According to ML-r2SCAN+rVV10 shifted to the HSE06 gap, CrRbSb2Se3S4 [C2, monoclinic] has a ν_d of 6.5.
At the ML-r2SCAN+U level, W2Sc2O2F9 [Cc, monoclinic] (at 300 K) shows a percent of heat-carrying phonon scattering due to four-phonon processes of 8.4.
According to ML-DFT (r2SCAN), Ni4AgCu [C2/m, monoclinic] has an interband imaginary permittivity ε″ at 2 eV of 16.1.
According to ML-DFT (r2SCAN), Ba2ScVO6 [Cmc21] has a highest electromechanical coupling constant K² (thickness mode) of 2.38 %.
According to ML-DFT (r2SCAN), Zr3P4 [I-43d, cubic] has a cohesive energy per atom of 5.64 eV per atom.
According to ML-DFT (r2SCAN), Na5CaSbAu8 [P-43m, cubic] has an interband imaginary permittivity ε″ at 0.75 eV of 48.0.
At the ML-DFT (r2SCAN) level, SiB2O5 [P3121] shows an estimated volume deformation potential of the band gap a_V of -2.48 eV.
According to ML-DFT (r2SCAN), Pd14SnSi [P4/mmm, tetragonal] has a density of states at the Fermi level of 0.86 per eV per atom.